Estimated by a model fitted to DFT

| Compound | Functional | Remark | Result |
|---|---|---|---|
| Zn(0001) on NiSi2(111) (fluorite structure) | ML-estimated r2SCAN+rVV10 | this method has passed no lab check, and failed one on pairs that react | work of interfacial separation per unit area 1.6 J/m2 |
| indium monotelluride (111) [Fm3̄m] on a CaTi₂O₄(001) [Cmcm] substrate | ML-estimated r2SCAN+rVV10 | - | interface separation energy 1.4 J/m2 |
| calcium stannate (100) [Pnma] on a zinc selenide (110) [F4̄3m] substrate | ML-estimated r2SCAN+rVV10 | - | interface separation energy 1.2 J/m2 |
| tantalum disilicide (101̄1) [P6₄22] on a silver iodide (110) [F4̄3m] substrate | ML-estimated r2SCAN+rVV10 | this method failed a lab check: work of separation | interface separation energy 0.9 J/m2 |
| PdCoO₂(011̄2) [R3̄m] on a chromium nitride (100) [Fm3̄m] substrate | ML-estimated r2SCAN+rVV10 | this method failed a lab check: work of separation | interface separation energy 2.9 J/m2 |
| P6/mmm LaZn5(0001) on Fm-3m Pd(111) | ML-estimated r2SCAN+rVV10 | - | interface separation energy 4.1 J/m2 |
| titanium nitride (100) [Fm3̄m] on a zinc telluride (110) [F4̄3m] substrate | ML-estimated r2SCAN+rVV10 | this method failed a lab check: work of separation | interface separation energy 0.5 J/m2 |
| Pnnm PtGe2(010) on F-43m CdS(100) | ML-estimated r2SCAN+rVV10 | this method failed a lab check: work of separation | interface separation energy 1 J/m2 |
| P2/c ScNbO4(010) on Fm-3m KI(100) | ML-estimated r2SCAN+rVV10 | - | interface separation energy 0.6 J/m2 |
| rhodium(001)/molybdenum diboride (101̄4) (rhombohedral molybdenum diboride structure) interface | ML-estimated r2SCAN+rVV10 | this method has passed no lab check, and failed one on pairs that react | work of interfacial separation per unit area 4.5 J/m2 |
| ZrW₂(100) [Fd3̄m] on a LaNi₂(110) [Fd3̄m] substrate | ML-estimated r2SCAN+rVV10 | - | interface separation energy 3.8 J/m2 |
| gallium antimonide (110) [F4̄3m] on a copper zinc silicon sulfide (010) [Pmn2₁] substrate | ML-estimated r2SCAN+rVV10 | - | interface separation energy 0.6 J/m2 |
| tantalum disulfide (0001) [P6₃/mmc] on a zinc oxide (112̄0) [P6₃mc] substrate | ML-estimated r2SCAN+rVV10 | this method failed a lab check: work of separation | interface separation energy 0.5 J/m2 |
| Nb₂Se(001) [C2/m] on a vanadium aluminum carbide (0001) [P6₃/mmc] substrate | ML-estimated r2SCAN+rVV10 | - | interface separation energy 2.8 J/m2 |
| Ta₂Se(001) [P4/nmm] on a diyttrium carbide (0001) [R3̄m] substrate | ML-estimated r2SCAN+rVV10 | - | interface separation energy 1.8 J/m2 |
| R-3m PdCoO2(0001) on Fd-3m Si(111) | ML-estimated r2SCAN+rVV10 | this method failed a lab check: work of separation | interface separation energy 4.6 J/m2 |
| tantalum nitride (100) [Fm3̄m] on a KLaO₂(0001) [R3̄m] substrate | ML-estimated r2SCAN+rVV10 | this method failed a lab check: work of separation | interface separation energy 0.3 J/m2 |
| hafnium diselenide (0001) [P3̄m1] on a bismuth tetratitanate (201) [C2/c] substrate | ML-estimated r2SCAN+rVV10 | - | interface separation energy 0.4 J/m2 |
| indium(110) [I4/mmm] on a silver oxide (100) [Pn3̄m] substrate | ML-estimated r2SCAN+rVV10 | this method failed a lab check: work of separation | interface separation energy 2 J/m2 |
| P42/mnm GeO2(110) on Pnma BiCuS2(001) | ML-estimated r2SCAN+rVV10 | - | interface separation energy 0.7 J/m2 |
| palladium(111)/dititanium nitride (111) (anti-rutile structure) interface | ML-estimated r2SCAN+rVV10 | this method has passed no lab check, and failed one on pairs that react | work of interfacial separation per unit area 4 J/m2 |
| cerium(111)/ruthenium diboride (210) (ruthenium diboride structure) interface | ML-estimated r2SCAN+rVV10 | this method has passed no lab check, and failed one on pairs that react | work of interfacial separation per unit area 3.7 J/m2 |
| tin tungstate (010) [Pnna] on a copper cadmium tin sulfide (103) [I4̄2m] substrate | ML-estimated r2SCAN+rVV10 | - | interface separation energy 0.4 J/m2 |
| nickel ditelluride (0001) [P3̄m1] on a pentatitanium trisilicide (0001) [P6₃/mcm] substrate | ML-estimated r2SCAN+rVV10 | - | interface separation energy 2.3 J/m2 |